{"compound": "FRb3S", "space_group": "P4/mbm", "method": "ML-r2SCAN", "remark": "without LO-TO splitting", "ω_max(Γ) [cm-1]": 240}
{"compound": "Bi2O21S6", "space_group": "P-1", "method": "ML-r2SCAN", "remark": "without LO-TO splitting", "ω_max(Γ) [cm-1]": 1403}
{"compound": "GdMnRbSe3", "space_group": "Cmcm", "method": "ML-r²SCAN+rVV10", "remark": "without LO-TO splitting", "ω_max(Γ) [cm-1]": 247}
{"compound": "KRbSnH12N6", "space_group": "P21/m", "method": "ML-r²SCAN+rVV10", "remark": "without LO-TO splitting", "ω_max(Γ) [cm-1]": 3600}
{"compound": "Ba5Fe6O14", "space_group": "Cmc21", "method": "ML-r²SCAN+rVV10", "remark": "without LO-TO splitting", "ω_max(Γ) [cm-1]": 748}
{"compound": "H8O5P5V5", "space_group": "P1", "method": "ML-r2SCAN", "remark": "without LO-TO splitting", "ω_max(Γ) [cm-1]": 2711}
{"compound": "Ag4As4Pd", "space_group": "P1", "method": "ML-r2SCAN", "remark": "without LO-TO splitting", "ω_max(Γ) [cm-1]": 232}
{"compound": "Ca2CuO6Tl", "space_group": "P21/c", "method": "ML-r2SCAN", "remark": "without LO-TO splitting", "ω_max(Γ) [cm-1]": 631}
{"compound": "IrS4Te", "space_group": "C2/m", "method": "ML-r²SCAN+rVV10", "remark": "without LO-TO splitting", "ω_max(Γ) [cm-1]": 350}
{"compound": "O5RuSi", "space_group": "C2/m", "method": "ML-r2SCAN", "remark": "without LO-TO splitting", "ω_max(Γ) [cm-1]": 1039}
{"compound": "Zr4NbC5", "space_group": "I4/m", "method": "ML-r2SCAN", "remark": "without LO-TO splitting", "ω_max(Γ) [cm-1]": 645}
{"compound": "CsInSe2", "space_group": "P-4m2", "method": "ML-r²SCAN+rVV10", "remark": "without LO-TO splitting", "ω_max(Γ) [cm-1]": 216}
{"compound": "BO3Y", "space_group": "P1", "method": "ML-r2SCAN", "remark": "without LO-TO splitting", "ω_max(Γ) [cm-1]": 1363}
{"compound": "Cr6Cu20Mo3O39Sr11", "space_group": "P-3m1", "method": "ML-r²SCAN+U", "remark": "without LO-TO splitting", "ω_max(Γ) [cm-1]": 809}
{"compound": "ordered Zn0.5Mg0.5S", "space_group": "R-3m", "method": "ML-r²SCAN+rVV10", "remark": "without LO-TO splitting", "ω_max(Γ) [cm-1]": 345}
{"compound": "H22NiO14P12", "space_group": "C2", "method": "ML-r²SCAN+rVV10", "remark": "without LO-TO splitting", "ω_max(Γ) [cm-1]": 3055}
{"compound": "Ti2Mn2CrO8", "space_group": "C2/m", "method": "ML-r²SCAN+U", "remark": "without LO-TO splitting", "ω_max(Γ) [cm-1]": 734}
{"compound": "O6S2Sn", "space_group": "P21/c", "method": "ML-r2SCAN", "remark": "without LO-TO splitting", "ω_max(Γ) [cm-1]": 1079}
{"compound": "CaMgO6Ti2", "space_group": "C2/c", "method": "ML-r2SCAN", "remark": "without LO-TO splitting", "ω_max(Γ) [cm-1]": 826}
{"compound": "Mg14MnNiO16", "space_group": "P4/mmm", "method": "ML-r²SCAN+U", "remark": "without LO-TO splitting", "ω_max(Γ) [cm-1]": 625}
{"compound": "NaRhS2", "space_group": "R-3m", "method": "ML-r2SCAN", "remark": "without LO-TO splitting", "ω_max(Γ) [cm-1]": 335}
{"compound": "Mn2O5Y2", "space_group": "P-4m2", "method": "ML-r²SCAN+U", "remark": "without LO-TO splitting", "ω_max(Γ) [cm-1]": 610}
{"compound": "MnPd3", "space_group": "P63/mmc", "method": "ML-r2SCAN", "remark": "without LO-TO splitting", "ω_max(Γ) [cm-1]": 217}
{"compound": "Co2O4Si", "space_group": "Pnma", "method": "ML-r2SCAN", "remark": "without LO-TO splitting", "ω_max(Γ) [cm-1]": 969}
{"compound": "ordered SrSe0.25S0.75", "space_group": "R-3m", "method": "ML-r²SCAN+rVV10", "remark": "without LO-TO splitting", "ω_max(Γ) [cm-1]": 258}
{"compound": "RbS2Yb", "space_group": "P-6", "method": "ML-r²SCAN+rVV10", "remark": "without LO-TO splitting", "ω_max(Γ) [cm-1]": 272}
{"compound": "Hg3In3Sc4Zr4", "space_group": "Pmmm", "method": "ML-r2SCAN", "remark": "without LO-TO splitting", "ω_max(Γ) [cm-1]": 233}
{"compound": "Ge2LaSc3Te8", "space_group": "Cm", "method": "ML-r²SCAN+rVV10", "remark": "without LO-TO splitting", "ω_max(Γ) [cm-1]": 233}
{"compound": "Ag2HfLa3NbO9", "space_group": "C2/m", "method": "ML-r2SCAN", "remark": "without LO-TO splitting", "ω_max(Γ) [cm-1]": 697}
{"compound": "NaO3Ta", "space_group": "R3c", "method": "ML-r2SCAN", "remark": "without LO-TO splitting", "ω_max(Γ) [cm-1]": 953}
{"compound": "Ge3Mg5S15Sn2", "space_group": "Pmma", "method": "ML-r²SCAN+rVV10", "remark": "without LO-TO splitting", "ω_max(Γ) [cm-1]": 444}
{"compound": "RbBaPaO4", "space_group": "I4mm", "method": "ML-r2SCAN", "remark": "without LO-TO splitting", "ω_max(Γ) [cm-1]": 603}